Machine-learning estimates, not calculations

With ML-predicted HSE06, we obtain for the Fe_Al-Cl_i complex in α-Al2O3 (remark: shallow levels aren't counted) a 0/-1 level relative to the VBM of 4.24 eV.

Calculations on a complex of B replacing a Hf atom and Si replacing a Zr atom in HfZrO4 (space group Pc) (an ordered alloy) with ML-predicted HSE06 yield a binding energy in the neutral charge state of 0.86 eV.

With ML-predicted HSE06, we obtain for niobium on the scandium site paired with zirconium substituting for scandium in cubic Sc2O3 an equilibrium binding energy at mid-gap of -0.35 eV.

Calculations on the 1NN complex of one Ge atom in place of a host Zr atom with Ba occupying one Si site in ZrSiO4 (space group I41/amd) with estimated HSE06 yield a charge-neutral pair binding energy of 1.46 eV.

Calculations on C on N's site next to interstitial F in wurtzite GaN with ML-HSE06 yield an equilibrium binding energy at the conduction band's bottom of -0.46 eV.

Calculations on vacancy-mediated Zn_Si (V_Si partner) with charge -4 in 3C-SiC with surrogate r2SCAN yield a hopping barrier for long-range diffusion of 3.88 eV.

With ML-predicted HSE06, we obtain for the +2 state of the Hf interstitial in zinc-blende GaP a migration barrier of 1.65 eV.

With ML-HSE06, we obtain for Si on O's site next to interstitial H in β-Ga2O3 a pair binding energy for a Fermi level at mid-gap of -0.33 eV.

Calculations on the nearest-neighbour configuration of Te occupying one N site and the Y-on-Al substitution in wurtzite AlN with estimated HSE06 yield an energy gain upon Te_N(-1) + Y_Al(0) → Te_N–Y_Al(-1) of 0.55 eV.

Calculations on the O_C-Na_i pair in diamond with ML-predicted HSE06 yield a charge-conserving binding energy for O_C(-2) + Na_i(+1) → O_C–Na_i(-1) of 5.1 eV.

With ML-estimated HSE06, we obtain for a Na_Ca substitution beside arsenic replacing a fluorine atom in CaF2 (space group Fm-3m) (remark: shallow levels aren't counted) a (0/-1) level measured from the valence band maximum of 4.38 eV.

With ML-predicted HSE06, we obtain for a Si_O substitution next to a Co_i interstitial in polar orthorhombic HfO2 (remark: shallow levels aren't counted) a thermodynamic charge transition level (+5/+3) from the valence band of 2.5 eV.

With ML-estimated r2SCAN, we obtain for interstitial Fe atoms, q = +1 in zinc-blende ZnSe a migration barrier of 0.37 eV.

With ML-HSE06, we obtain for a complex of one N atom in an interstitial position and Mo on the In sublattice at nearest-neighbour separation in bixbyite In2O3 (space group Ia-3) an association energy for Mo_In(+2) + N_i(-1) → Mo_In–N_i(+1) of 1.86 eV.

Calculations on Sb at a site normally held by Ge with Ga substituting for Ge as its nearest neighbour in diamond-cubic Ge (space group Fd-3m) with surrogate HSE06 yield an energy lowering upon pairing, Ga_Ge(-1) + Sb_Ge(+1) → Ga_Ge–Sb_Ge(0) of 0.44 eV.

With ML-estimated r2SCAN, we obtain for fluorine migration by the vacancy mechanism in NiSi (space group Pnma) (orthorhombic, on Si's site, paired with a vacancy of Si) an energy barrier for diffusion (excluding formation) of 1.3 eV.

Calculations on interstitial Cu paired with a single Ca atom replacing Si at nearest-neighbour distance in α-quartz SiO2 with estimated HSE06 yield a binding energy of the complex formed via Ca_Si(-2) + Cu_i(+1) → Ca_Si–Cu_i(-1) of 2.92 eV.

Calculations on interstitial H next to interstitial Si in diamond cubic Si (space group Fd-3m) with estimated HSE06 yield an energy lowering upon pairing, H_i(+1) + Si_i(0) → H_i–Si_i(+1) of 2.53 eV.

With ML-predicted HSE06, we obtain for Mg on Ga's site next to Nb on Zn's site in InGaZnO4 (space group P2/m) (an ordered alloy) a reaction energy gain for Mg_Ga(-1) + Nb_Zn(+2) → Mg_Ga–Nb_Zn(+1) of 0.77 eV.

With ML-estimated HSE06, we obtain for the nearest-neighbour configuration of one Si atom in place of a host Zr atom and Fe at a site normally held by Zr in m-ZrO2 (remark: shallow levels aren't counted) a transition level above valence band (+1/0) of 0.95 eV.

With surrogate HSE06, we obtain for Ni substituting for Ce paired with Re in place of one Ce atom in ceria (CeO2) (space group Fm-3m) (remark: shallow levels aren't counted) an energy of the 0/-1 transition above the valence band top of 2.9 eV.

Calculations on phosphorus on the indium site paired with a nickel interstitial in zinc-blende InP with ML-HSE06 (remark: shallow levels aren't counted) yield a thermodynamic charge transition level (+2/+1) from the valence band of 0.8 eV.

Calculations on Y on the Ti site next to a vacancy on the Ti site in tetragonal SrTiO3 with ML-estimated HSE06 (remark: shallow levels aren't counted) yield a ε(-1/-5) above the valence band maximum of 1.32 eV.

With ML-HSE06, we obtain for a single Ag atom replacing Zn paired with Ni at an interstitial site at nearest-neighbour distance in B4 ZnO (remark: shallow levels aren't counted) a E(+2/+1) − E_VBM of 0.18 eV.

Calculations on a nearest-neighbor pair of Mg in place of one Sn atom and a Lu atom occupying a Sn site in rutile SnO2 (space group P42/mnm) with ML-predicted HSE06 yield an energy gain upon Lu_Sn(0) + Mg_Sn(0) → Lu_Sn–Mg_Sn(0) of 1.41 eV.

Calculations on the Re interstitial, q = +1 in litharge-type SnO with ML-predicted r2SCAN yield an energy barrier for diffusion (excluding formation) of 1.2 eV.

With ML-HSE06, we obtain for the nearest-neighbour pair of the Se-on-S substitution and substitutional Ag on the Mo site in molybdenite (MoS2) (space group P63/mmc) a binding energy (Fermi level at the conduction band's bottom) of -0.06 eV.

Calculations on Lu on Ga moving with a neighbouring V_Ga in the -3 charge state in GaSb (space group F-43m) (zinc-blende) with surrogate r2SCAN yield a migration barrier of 2.05 eV.

With ML-predicted HSE06, we obtain for the P_Zn-F_i complex in zinc-blende ZnS a binding energy in the neutral charge state of 2.76 eV.

With ML-r2SCAN, we obtain for Fe hopping via vacancies in GeO2 (space group P42/mnm) (rutile, on Ge's site, paired with a vacancy of Ge, charge 0) a migration enthalpy of 2.99 eV.

Calculations on the first-neighbour pair formed by F occupying one O site and Ge substituting for Hf in hafnon, HfSiO4 with surrogate HSE06 yield a binding energy for F_O(+1) + Ge_Hf(-2) → F_O–Ge_Hf(-1) of 1.66 eV.

Calculations on Cl on the O sublattice as a nearest neighbour of a single Li interstitial in anatase TiO2 with ML-estimated HSE06 yield a E_B (neutral) of -0.11 eV.